These calculated values have been blurred a little, so none is exact

Compound & Space group & Case & Functional & Remark & Result \\
\hline
gallium(III) nitride (GaN) & - & tin interstitial migration, q = +2 & approximate DFT (r2SCAN) & - & migration energy for two-dimensional diffusion in the (0 0 1) plane 0.56 eV \\
monoclinic zirconium oxide & #14 & carbon atom occupying an oxygen lattice site complexed with a carbon atom occupying an oxygen lattice site & approximate hybrid DFT (HSE06) & a level of C_O–C_O may be missing & (+/2+) CTL below the CBM 1.43 eV \\
corundum aluminium oxide & - & silver interstitial migration, q = +2, unpaired electrons: 1 & approximate DFT (r2SCAN) & - & 3D migration barrier 2.24 eV \\
4H-carborundum & #186 & gallium atom occupying a silicon lattice site complexed with a carbon self-interstitial & approximate hybrid DFT (HSE06) & - & binding energy E_b (Ga_Si[−] + C_i[2+] -> (Ga_Si–C_i)[+], isolated defects minus complex) 1.6 eV \\
monoclinic hafnium dioxide & - & fluorine atom occupying an oxygen lattice site complexed with the nitrogen interstitial & approximate hybrid DFT (HSE06) & F_O–N_i can rearrange into a lower defect; N_i can rearrange into a lower defect & binding energy E_b (F_O[+] + N_i[−] -> (F_O–N_i)[0], isolated defects minus complex) 0.57 eV \\
orthorhombic nickel monosilicide & - & diffusion of nickel-site germanium via nickel vacancies & approximate DFT (r2SCAN) & - & [0 1 0] migration barrier 1.8 eV \\
aluminium nitride (AlN) & - & zinc atom occupying an aluminum lattice site complexed with a nitrogen vacancy & approximate hybrid DFT (HSE06) & - & binding energy E_b (Zn_Al[−] + V_N[0] -> (Zn_Al–V_N)[−], isolated defects minus complex) 1.05 eV \\
elemental silicon (Si) & - & substitutional tin complexed with the oxygen interstitial & approximate hybrid DFT (HSE06) & - & binding energy E_b (neutral pair from neutral constituents, isolated defects minus complex) 0.2 eV \\